Crystal; Symmetry; Case; Method; Remark; Result
K2TlPaSe4; No. 10; -; ML-r²SCAN and r²SCAN+rVV10; -; static k value 15.8
V3W; No. 223; (321) face; ML-r²SCAN+rVV10; -; work function φ 4.08 eV
Ba3Sr2Li5As5; No. 187; -; ML-r²SCAN+rVV10; -; formation enthalpy -1.17 eV per atom
Ba2SrPoO6; No. 148; -; ML-r2SCAN; -; effective mass of a hole (m*h) 3.18 m_e
Sn; I41/amd; dilute Yb solute; ML-r2SCAN; -; solution enthalpy referenced to the pure solute element -0.98 eV
Fm-3m scandium monosulfide (100)/I41md niobium phosphide (101) junction; -; -; ML-r²SCAN+rVV10; this method failed a lab check; work of separation W_sep 1.90 J m-2
amorphous Sn61Zn27W12 oxide; -; -; ML-r²SCAN+rVV10; a learned potential made the glass; ΔE_form -1.79 eV per atom
Y2Hf2O5S2; No. 139; V_O center; ML-DD-RSH-CAM; further charges may be stable; E(0/+) - E_VBM 2.32 eV
Na2ZnF4; No. 14; (10-2) face; ML-r2SCAN; -; VBM depth below vacuum 6.98 eV
alumina with a W3Cr overlayer; -; -; ML-r2SCAN; a learned potential made the glass; unrelaxed W_sep 2.49 J m-2
CoGeTe; Pbca; N on Te's site, in the growth that favours it most; ML-r²SCAN with HSE06 band edges; further charges may be stable; formation energy with the Fermi level at midgap 4.79 eV
Ag2ZnO2; No. 100; -; ML-r²SCAN and PBEsol+U; -; static k value 10.8